Mo24IrGe7 (Im-3) / ML-r2SCAN meta-GGA / K0: 261 GPa
SrAl₂GeO₆(001) surface (P2₁/c), from the bulk band edges / ML-r2SCAN meta-GGA / ionization potential (IP): 6.15 eV
Ta4Si2HN (P-3m1) / ML-r2SCAN meta-GGA / estimated VBM–CBM gap: 0.00 eV
La3Sc2Sb7Se6S12 (Cmc21) / ML-r²SCAN+rVV10 / estimated VBM–CBM gap: 1.15 eV
La₂CoSe (Cmcm) / ML-r²SCAN+rVV10 / plasma energy: 2.23 eV
Na₅BiO₄ (P2₁/c) / ML-r2SCAN meta-GGA / estimated VBM–CBM gap: 2.79 eV
trigonal CaMg₂As₂(0001) deposited on rock-salt MgO(100) / ML-r²SCAN+rVV10 (remark: this method failed a lab check) / work of separation per unit area: 0.67 J m⁻²
Sr₄Mg₃CdIn₄Ag₈ (Imm2) / ML-r2SCAN meta-GGA / modulus of elasticity in shear: 17.4 GPa
SrSn₀.₇₅Ti₀.₂₅O₃/KNbO₃ interface, (001) orientation, at the in-plane lattice constant of SrZrO₃ / an ML model of a dielectric-dependent hybrid with spin–orbit coupling (remark: this method failed a lab check) / ΔEc (second layer relative to the first layer): -1.55 eV
TaRu on an InAs(110) substrate / ML-r2SCAN meta-GGA / specific interfacial energy: 0.49 J m⁻²
amorphous Si70Mg30 oxynitride with 18% N / ML-r2SCAN meta-GGA (remark: a learned potential made the glass) / zero-frequency dielectric constant: 6.62
A15 W, dilute Au impurity / ML-r2SCAN meta-GGA / solution energy relative to the elemental solute: 1.41 eV
LaAl₀.₅Y₀.₅O₃/BaTiO₃ interface, (001) orientation, at the in-plane lattice constant of LaInO₃ / an ML model of a dielectric-dependent hybrid with spin–orbit coupling (remark: this method failed a lab check) / ΔEc (second layer relative to the first layer): -3.20 eV
Ba₂Hf₅Zr₃Al₁₀(001) surface (P4/mmm) / ML-r2SCAN meta-GGA / surface energy: 0.29 J m⁻²
La2PdAl6 (P6/mmm) / ML-r2SCAN meta-GGA / modulus of elasticity in shear: 53 GPa
CdMgS₂ (Pna2₁) / ML-r2SCAN meta-GGA / effective mass of a hole (m*h): 1.68 m_0